The numbers that follow are not calculations or measurements: all are machine-learned estimates of what the specified method would give. Some random noise has been added.

The predicted neutral complex binding energy for substitutional Ru on the Ca site and one Hf atom in an interstitial position side by side in CaF2 (Fm-3m), using ML-HSE06, is about 4.24 eV.
The binding energy (drop in energy from two distant neutral defects to one neutral pair) that ML-HSE06 assigns to the Zr interstitial and an extra Cu atom between lattice sites in adjacent positions in the Cu2O lattice is 1.35 eV.
Within the ML-HSE06 approximation, the binding energy (energy released when two neutral defects form a neutral pair) for a defect pair in bixbyite Sc2O3 with Te at a site normally held by O next to Na at an interstitial site takes the value -0.04 eV.
With ML-HSE06, the binding energy (drop in energy from two distant neutral defects to one neutral pair) for the nearest-neighbour pair of a single Ag atom replacing Mg and B at an interstitial site in rock-salt MgO is 5.8 eV.
For the Ta-on-B substitution immediately neighbouring substitutional P on the B site in bulk hexagonal BN (remark: all defects neutral), ML-HSE06 gives the defect-defect binding energy as 2.55 eV.
Next is substitutional Ni on the Ti site paired with the Sc_i defect at nearest-neighbour distance in tetragonal SrTiO3 (remark: all defects neutral), where ML-HSE06 puts the defect-pair binding energy at 6.41 eV.
Based on ML-HSE06, the pairwise binding energy for the first-neighbour pair formed by Pd substituting for Mo and the Ni interstitial in bulk 2H-MoS2 (remark: all defects neutral) is estimated at 1.2 eV.
Note that the ML-HSE06 binding energy (drop in energy from two distant neutral defects to one neutral pair) for the Ni_B substitutional defect in the first coordination shell of H substituting for As in zinc-blende BAs is about 2.63 eV.
[ML-HSE06] The pair binding strength (energy by which the neutral pair lies below its separate neutral constituents) for a complex of the H interstitial and Ru at an interstitial site at nearest-neighbour separation in zinc-blende InP is 2.3 eV.
For BAs containing the Bi-on-As substitution and one vanadium atom in an interstitial position as nearest neighbours, ML-HSE06 gives the complex binding energy (sum of the two neutral formation energies minus that of the neutral pair) as about 0.8 eV.
In the case of cubic BN with Ni at a site normally held by B sitting right next to Zn at a site normally held by B, the pairing energy (isolated neutral defects minus neutral pair, positive if bound) from ML-HSE06 is 0.7 eV.
Going by ML-HSE06, the pairing energy (isolated neutral defects minus neutral pair, positive if bound) for substitutional Zn on the Y site adjacent to B at an interstitial site in Y2O3 (Ia-3) should be about 6.3 eV.
[ML-HSE06] The defect-pair binding energy for Ga2O3 with substitutional N on the O site sitting right next to the Al interstitial (remark: all defects neutral) is 3.6 eV.
For substitutional As on the O site and vanadium occupying one Si site on neighbouring sites in SiO2, the ML-HSE06 pair binding energy (neutral charge states, negative if unbound) is 4.6 eV.
The ML-HSE06 prediction for the pair binding strength (energy by which the neutral pair lies below its separate neutral constituents) of Co substituting for Zr and Cu occupying one Zr site side by side in Hf0.5Zr0.5O2 in hafnia's polar orthorhombic form, with Hf and Zr in alternate (001) planes is 0.2 eV.
According to ML-HSE06, the binding energy (energy released when two neutral defects form a neutral pair) for the nearest-neighbour pair of substitutional Cl on the P site and the Si_P substitutional defect in zinc-blende InP equals 1.33 eV.
In the case of Be substituting for Ga as a nearest neighbour of Al occupying one Ga site in In0.5Ga0.5As, with In and Ga in alternate (001) planes (the real alloy is mostly random), the pair dissociation energy (energy needed to split the neutral pair into isolated neutral defects) from ML-HSE06 is 0.33 eV.
The entry for the nearest-neighbour configuration of interstitial Ag and the Li_i defect in rutile SnO2 records the ML-HSE06 neutral-state binding energy as 0.6 eV.
